These calculated values have been blurred a little, so none is exact.

[approximate HSE06 + SOC] The valence band lineup (Hg₀.₁₂₅Zn₀.₃₇₅Cd₀.₅S₀.₄₃₇₅Se₀.₅₆₂₅ measured from Hg₀.₁₈₇₅Mg₀.₈₁₂₅S₀.₇₅Te₀.₂₅) for the interface of Hg₀.₁₂₅Zn₀.₃₇₅Cd₀.₅S₀.₄₃₇₅Se₀.₅₆₂₅ with Hg₀.₁₈₇₅Mg₀.₈₁₂₅S₀.₇₅Te₀.₂₅, coherently strained to (001)-oriented InP is about 0.0 eV.
Note on the interface of GaSb₀.₈₇₅As₀.₁₂₅ with In₀.₆₈₇₅Ga₀.₃₁₂₅As₀.₆₈₇₅Sb₀.₃₁₂₅, coherently strained to (001)-oriented GaAs₀.₁₈₇₅Sb₀.₈₁₂₅: valence band lineup (GaAs₀.₁₂₅Sb₀.₈₇₅ measured from In₀.₆₈₇₅Ga₀.₃₁₂₅As₀.₆₈₇₅Sb₀.₃₁₂₅) with approximate HSE06 + SOC is -0.2 eV.
The approximate HSE06 + SOC valence band lineup (AlAs₀.₃₇₅P₀.₆₂₅ measured from Al₀.₂₅Ga₀.₇₅P) for AlAs0.375P0.625/Al0.25Ga0.75P on Al0.1875Ga0.8125P(001) is -0.05 eV.
We report the approximate dielectric-dependent hybrid + SOC valence band lineup (SrHfO₃ measured from BiScO₃) for the interface of SrHfO₃ with BiScO₃, coherently strained to (001)-oriented KNbO₃ as -1.30 eV.
Result for the interface of InP with In₀.₈₁₂₅Al₀.₁₈₇₅As₀.₇₅P₀.₂₅, coherently strained to (001)-oriented InP, approximate HSE06 + SOC level, valence band lineup (InP measured from In₀.₈₁₂₅Al₀.₁₈₇₅As₀.₇₅P₀.₂₅): about -0.43 eV.
The valence band lineup (In₀.₃₇₅Al₀.₆₂₅P measured from In₀.₄₃₇₅Ga₀.₅₆₂₅P) for the interface of Al₀.₆₂₅In₀.₃₇₅P with Ga₀.₅₆₂₅In₀.₄₃₇₅P, coherently strained to (110)-oriented GaAs, according to approximate HSE06 + SOC, is -0.39 eV.
For the valence band lineup (β-Al₀.₂₅In₀.₅Ga₁.₂₅O₃ measured from β-Al₀.₂₅In₀.₂₅Ga₁.₅O₃) for the interface of β-Al₀.₂₅In₀.₅Ga₁.₂₅O₃ with β-Al₀.₂₅In₀.₂₅Ga₁.₅O₃, coherently strained to (010)-oriented β-Al₀.₂₅In₀.₂₅Ga₁.₅O₃ (remark: this method failed a lab check: barrier for holes), the approximate dielectric-dependent hybrid + SOC value is about 0.29 eV.
The value we adopt for the approximate HSE06 + SOC valence band lineup (Al₀.₇₅Ga₀.₂₅P₀.₆₂₅Sb₀.₃₇₅ measured from In₀.₁₂₅Ga₀.₈₇₅As₀.₅₆₂₅P₀.₄₃₇₅) of the interface of Al₀.₇₅Ga₀.₂₅P₀.₆₂₅Sb₀.₃₇₅ with In₀.₁₂₅Ga₀.₈₇₅As₀.₅₆₂₅P₀.₄₃₇₅, coherently strained to (001)-oriented GaAs is about 0.31 eV.
At the approximate HSE06 + SOC level, the valence band lineup (GaAs₀.₁₈₇₅P₀.₈₁₂₅ measured from AlAs₀.₁₂₅P₀.₈₇₅) for the interface of GaP₀.₈₁₂₅As₀.₁₈₇₅ with AlP₀.₈₇₅As₀.₁₂₅, coherently strained to (001)-oriented GaP is 0.41 eV.
What does approximate HSE06 + SOC give for the valence band lineup (InP₀.₄₃₇₅Sb₀.₅₆₂₅ measured from GaSb) of the interface of InSb₀.₅₆₂₅P₀.₄₃₇₅ with GaSb, coherently strained to (001)-oriented GaSb? about -0.17 eV.
